Machine-learning estimates, not calculations

surrogate HSE06 gives the F_Ge-Si_Ge complex in Ge (remark: shallow levels aren't counted) a transition level below conduction band (0/-1) of 0.2 eV.

estimated HSE06 gives the S_N-Be_i complex in BN in #216 (remark: shallow levels aren't counted) a transition level below conduction band (+3/+1) of 2.79 eV.

ML-predicted HSE06 predicts that the Hf_O-La_Hf complex in ZrHfO4 in #7 (an ordered alloy) (remark: shallow levels aren't counted) has a transition level below conduction band (-2/-3) of 0.37 eV.

surrogate HSE06 predicts that interstitial N next to interstitial O in β-Si3N4 in P63/m (remark: shallow levels aren't counted) has a transition level below conduction band (0/-1) of 3.53 eV.

ML-estimated HSE06 predicts that the Be_Mo-W_Mo complex in molybdenite (MoS2) in #194 (remark: shallow levels aren't counted) has a transition level below conduction band (-2/-3) of 0.35 eV.

surrogate HSE06 predicts that the Vac_O-Cu_i complex in m-HfO2 (remark: shallow levels aren't counted) has a transition level below conduction band (-2/-3) of 0.1 eV.

surrogate HSE06 gives the Li_Ga-Co_i complex in β-Ga2O3 (remark: shallow levels aren't counted) a transition level below conduction band (0/-1) of 0.64 eV.

estimated HSE06 predicts that the Se_O-H_i complex in MgO (remark: shallow levels aren't counted) has a transition level below conduction band (+1/-1) of 1.6 eV.